Estimates, from a fitted model

# ML-estimated θ_D [kelvin]
HfNbV: 208
VAsOs: 301
Er5SiSn2: 255
Hf2Ta4Nb4C9: 604
Sr5Ti2WO12: 446
NbTiSi: 495
O3Sb7: 224
BaCdNb2: 189
Zn6SbO12: 433
K2TiSn3O9: 457
Ti0.96Cr1.92Mo0.1128V0.0072: 492
Al0.9In0.1Te: 197
SrEr6S8: 278
PrSb0.4P0.6: 280
Fm-3m Sn0.84In0.16Te: 188
HfMg2 (Fd-3m, no. 227): 283